Estimates from a network trained on simulations

Crystal & Symmetry & Method & Cohesive energy Ec [eV atom⁻¹] \\
\hline
Mn₂Fe₂GeSi & Pmc2₁ & ML-r2SCAN meta-GGA & 4.3 \\
In₃Al₂As₅ & Cmc2₁ & ML-r2SCAN+rVV10 & 3.5 \\
calcium tin oxide (CaSnO₃) & Imma & ML-r2SCAN meta-GGA & 5.2 \\
BaCu₅P₃ & Cmcm & ML-r2SCAN meta-GGA & 3.9 \\
Ta₃Al₄Ge₂₀C₂ & I4mm & ML-r2SCAN+rVV10 & 4.7 \\
SrRhPtGe₂ & P4/nmm & ML-r2SCAN meta-GGA & 5.0 \\
In₂B₄Se₁₃ & P2₁/c & ML-r2SCAN meta-GGA & 3.6 \\
CeThTe₄ & P4/mmm & ML-r2SCAN meta-GGA & 4.6 \\
Pr₄Bi₂SbN₂ & C2/m & ML-r2SCAN+rVV10 & 5.1 \\
Sr₉Pd & P6₃/mcm & ML-r2SCAN meta-GGA & 2.1 \\
Ba2LaIn7SiAg & P63/mmc & ML-r2SCAN meta-GGA & 3.2 \\
Sr4Co & Cmcm & ML-r2SCAN+rVV10 & 2.4 \\
Sc₃VMn₈ & P1 & ML-r2SCAN meta-GGA & 3.6 \\
BaIrCr & P4/nmm & ML-r2SCAN+rVV10 & 4.6 \\
U₆Al & I4/mcm & ML-r2SCAN meta-GGA & 5.2 \\
NbIn₂PWBr₈O₈ & C2/m & ML-r2SCAN+rVV10 & 4.3 \\
BaBiInS₄ & P2₁/m & ML-r2SCAN+rVV10 & 4.0 \\
Ca₂SeS & I4̄2d & ML-r2SCAN+rVV10 & 4.6 \\
PtW2 & Fd-3m & ML-r2SCAN meta-GGA & 7.2 \\
Rb₄Ta₄W₄Se₂₁S₃ & Pmm2 & ML-r2SCAN meta-GGA & 4.5 \\
Ti₂Al₄PtRh & P4/mmm & ML-r2SCAN meta-GGA & 5.2 \\
SrGa2SnGeTe6 & P-1 & ML-r2SCAN meta-GGA & 3.1 \\
SrAl₄ & I4/mmm & ML-r2SCAN meta-GGA & 3.5 \\
La2Pu4Mg3Sc3S15 & F-43m & ML-r2SCAN meta-GGA & 5.1 \\
Ti3C2P & P63/mmc & ML-r2SCAN meta-GGA & 6.6 \\
SrAlO(BO₃) & Pnma & ML-r2SCAN meta-GGA & 6.3 \\
Pt₂Au₂ZrO₅ & R3m & ML-r2SCAN meta-GGA & 5.0 \\
Os4ZnAl6Si & P1 & ML-r2SCAN meta-GGA & 5.5 \\
K₂ZnS₂ & Ibam & ML-r2SCAN meta-GGA & 3.1 \\
InCO₃ & R3̄c & ML-r2SCAN meta-GGA & 5.3 \\
Al₂HfN₃ & R3̄m & ML-r2SCAN meta-GGA & 6.1 \\
ScFe₃C₂ & Amm2 & ML-r2SCAN meta-GGA & 5.6 \\